Surrogate-model predictions

| Formula | Theory | Remark | Ideal work of separation (W_sep) [J/m^2] |
|---|---|---|---|
| Pnma SrNbO3(100) on P4/nmm LaCuOS(102) | ML-r2SCAN+rVV10 | this method failed a lab check: work of separation | 1.47 |
| Fm-3m Rh(111) on I41/a BaMoO4(101) | ML-r2SCAN+rVV10 | this method failed a lab check: work of separation | 0.85 |
| trigonal TiSe2(0001)/orthorhombic IrSi(010) | ML-r2SCAN+rVV10 | - | 1.27 |
| F-43m BeS(111)A on P4/nmm LaOF(101) | ML-r2SCAN+rVV10 | - | 1.32 |